Estimates, from a fitted model

For each compound: ML-estimated coefficient of thermal conductivity [W/(m K)]; ML-estimated Debye temperature [K]; ML-estimated volume modulus [gigapascals]; ML-estimated shear modulus [GPa]
MgSnAs2: 5.6, 265, 54, 23.6
Si3N3.66Br0.05O0.22: 29.3, 908, 220, 116
As2Na3Y: 2.15, 314, 40, 27.7
orthorhombic BaMnN3 (No. 62): 3.40, 334, 74, 38.9
Na1.2Y0.08Nb0.92Cl6: 0.84, 180, 12, 6.8
Lu3Fe5O12: 5.8, 487, 160, 74
LiOScSe: 3.72, 377, 75, 38.3
Ag2HI3: 0.287, 94.1, 14, 4.96
Tl3NbSe4: 0.347, 118, 24, 8.1
Cs6Ge6K4S21Te2: 0.55, 173, 17, 9.1
La0.96Lu0.04CuW2O8: 1.79, 314, 90, 36.6
monoclinic KO8Te2Y (No. 15): 2.91, 361, 90, 40.8
As2O10Rh2Si: 6.0, 474, 110, 59
LuGG: 7.4, 505, 180, 90
AsBeK: 10.8, 351, 38, 28.8
YbBiS3: 1.01, 215, 54, 25.6